| Crystal | Space group | Functional | Spin polarisation at the Fermi level [%] |
|---|---|---|---|
| Ni₂TiIn | Fm3̄m, #225 | ML-DFT (r2SCAN) | -1 |
| SrCoZn2Ga | P4/mmm | ML-DFT (r2SCAN) | 22 |
| Sr2Ca2BeMo3As12 | Pm | ML-r2SCAN+U | 12 |
| K₈MnPdSe₄O₄ | P4₂/nmc, #137 | ML-r2SCAN+rVV10 | 96 |